# Properties predicted by machine learning for known or invented materials

We ran ML-r2SCAN+rVV10 with HSE06 band edges on the 1L WSSe (S side down)/Au(100) interface (remark: this method failed a lab check) and found that its electron barrier is 0.66 eV.